Predictions of a model fitted to DFT.

formula  symmetry  functional  stiffness coefficient c12 [GPa]
Ca3Pt2As4  C2/m, monoclinic  ML-r²SCAN  54
Cr4NbN4  I41/amd  ML-r²SCAN  122
Mg6AgAu5  Cmmm, orthorhombic  ML-r²SCAN  52
Co2C2Se  C2/c, monoclinic  ML-r²SCAN  60
WCrCoB2  Imm2, orthorhombic  ML-r²SCAN  201
CaHfTaIr2  I-4m2  ML-r²SCAN  127
La2Rh4InSb3  P-4m2, tetragonal  ML-r²SCAN  80
MnBi2PtSe4S  R-3m, rhombohedral  ML-r2SCAN+rVV10  42
WCuAl2  P4/mmm, tetragonal  ML-r²SCAN  129
La2Al3  Fdd2, orthorhombic  ML-r²SCAN  34
V4RePd  P4/mmm, tetragonal  ML-r²SCAN  151
Sn8CoPt3  R-3m, rhombohedral  ML-r2SCAN+rVV10  76
Mg8In2Si  C2/m, monoclinic  ML-r²SCAN  30
Ti5Si2Sn  I4/mcm, tetragonal  ML-r²SCAN  68
Co5Rh4Zn  P4/mmm, tetragonal  ML-r²SCAN  138
MnZn3PdPt3Au  C2221  ML-r²SCAN  139
Hf3Cu4Ga4  Immm  ML-r²SCAN  105
Th2Co2Pd3  Im-3, cubic  ML-r²SCAN  103
Ag3GaAl2  Pmmn, orthorhombic  ML-r²SCAN  74
BaLaCrMoO6  P-1, triclinic  ML-r2SCAN+U  131
Si10H8ClN3O2  P-1, triclinic  ML-r2SCAN+rVV10  14
LaInAl2  Cmcm, orthorhombic  ML-r²SCAN  37
Ta3Ti3Zn2Pt  P-62m, hexagonal  ML-r²SCAN  120
Co2Mn3O8  P63mc, hexagonal  ML-r2SCAN+U  125